Ti3BiSb2 (P-3m1, trigonal)
functional: ML-r²SCAN+rVV10
highest plasma frequency: 2.44 eV

TiNbGaB (P-3m1, trigonal)
functional: ML-r2SCAN
highest plasma frequency: 4.05 eV

Y2Cu3AlCo4 (P-4m2, tetragonal)
functional: ML-r2SCAN
highest plasma frequency: 3.31 eV

Sn7Pd7Au3 (C2221)
functional: ML-r2SCAN
highest plasma frequency: 4.46 eV

MnNiIrPt (Pmmm, orthorhombic)
functional: ML-r2SCAN
highest plasma frequency: 5.35 eV

Ir6Al5Sn (Immm, orthorhombic)
functional: ML-r2SCAN
highest plasma frequency: 6.36 eV

Li4La5Pa5Bi4 (Cmce, orthorhombic)
functional: ML-r²SCAN+rVV10
highest plasma frequency: 1.86 eV

Cr2Ta7 (P-3m1, trigonal)
functional: ML-r2SCAN
highest plasma frequency: 5.53 eV

Mn5AlIr12Rh2 (Pmm2)
functional: ML-r2SCAN
highest plasma frequency: 3.78 eV

Dy5Se6O (R-3m, rhombohedral)
functional: ML-r²SCAN+rVV10
highest plasma frequency: 2.48 eV

TaRuPd2 (P4/mmm)
functional: ML-r2SCAN
highest plasma frequency: 4.86 eV

Ga3Si (I4/mmm, tetragonal)
functional: ML-r2SCAN
highest plasma frequency: 10.14 eV

HfSc2Se6 (C2/m, monoclinic)
functional: ML-r²SCAN+rVV10
highest plasma frequency: 3.07 eV

Y2Pd3Al (Fmmm, orthorhombic)
functional: ML-r2SCAN
highest plasma frequency: 4.60 eV

Ta8InSc2 (Cm)
functional: ML-r2SCAN
highest plasma frequency: 3.30 eV

PbSiP (P63/mmc, hexagonal)
functional: ML-r2SCAN
highest plasma frequency: 6.10 eV

Sc4Sr (I4/mmm, tetragonal)
functional: ML-r2SCAN
highest plasma frequency: 2.46 eV

Y2MnB10 (Pbam)
functional: ML-r2SCAN
highest plasma frequency: 2.65 eV

SrZr4Te8 (C2/m, monoclinic)
functional: ML-r²SCAN+rVV10
highest plasma frequency: 3.23 eV

ZrScPt2 (Amm2)
functional: ML-r2SCAN
highest plasma frequency: 4.90 eV

TbTi4Mn2Al2Ir (Pnma, orthorhombic)
functional: ML-r2SCAN
highest plasma frequency: 2.38 eV

Rh4Sn3Bi (Pm, monoclinic)
functional: ML-r2SCAN
highest plasma frequency: 5.84 eV

Mn4Zn6Cr3Ag2Rh9 (Fmm2, orthorhombic)
functional: ML-r2SCAN
highest plasma frequency: 3.18 eV

MgIrGa4 (Pmma, orthorhombic)
functional: ML-r2SCAN
highest plasma frequency: 4.99 eV